Neural-network predictions for materials that may not exist (not first-principles results):

Crystal  Space group  Case  Method  Result
AlP2H17C4N3O8  P-31c  -  ML-r²SCAN  high-frequency dielectric constant ε∞ (r2SCAN) 2.40
Ga2 Mn1 O2 Se2  P1  -  ML-r²SCAN  effective mass of electrons 0.28 m_0
In(SH)Se  Pm  -  ML-r2SCAN+rVV10  effective mass of electrons 0.248 m_0
Ag3 Au3 Nb2 Te8  R3m  temperature: 300  ML-r2SCAN+rVV10  isotropic average of the lattice thermal conductivity tensor at 300 K without isotopic disorder (phonon Boltzmann equation, r2SCAN meta-GGA) 1.60 W m⁻¹ K⁻¹